All results below come from a machine-learned surrogate that estimates what the named method would give; none is a calculation or measurement. Some random noise has been added.

For reference, the ML-r2SCAN dopant segregation energy for the V/SiGe(110) heterointerface hosting a single Nb interstitial (remark: an idealized interface) is -2.7 eV.
The ML-r2SCAN functional places the segregation energy for a substitutional N atom at the plane of contact between amorphous Ti0.8B0.2O1.63N0.18 and SiGe(001) (remark: an idealized interface; a learned potential made the glass) at -1.4 eV.
Q: What is the ML-HSE06 interstitial-to-cluster binding energy for germanium containing Pt at an interstitial site attached to a cluster of four S substituted next to a vacancy (remark: all defects neutral)? A: 1.67 eV.
Based on ML-HSE06, the binding energy (energy released when two neutral defects form a neutral pair) for Co at a site normally held by Zn adjacent to the Fe_Zn substitutional defect in ZnSe (F-43m) is estimated at 1.5 eV.
For the B interstitial at the interface between NbS and Si(001) (remark: an idealized interface), the segregation energy (final minus initial energy as the dopant leaves the semiconductor interior for the best interface site) expected from ML-r2SCAN is -3.35 eV.
Entry for the complex formed when the Fe interstitial joins a vacancy with four Mg on neighbouring lattice sites in silicon: ML-HSE06 trap binding energy (last interstitial only, all species neutral, positive if trapped) = 2.7 eV.
Using ML-HSE06, we find that the binding energy (drop in energy from two distant neutral defects to one neutral pair) for the first-neighbour pair formed by S substituting for N and the Cr-on-Si substitution in β-Si3N4 is 5.58 eV.
Using ML-r2SCAN, we find that the minimum segregation energy (interface minus semiconductor interior, at the most favourable site) for an extra Ru atom between lattice sites at the interface that Si(001) forms with BaSi (remark: an idealized interface) is -0.7 eV.
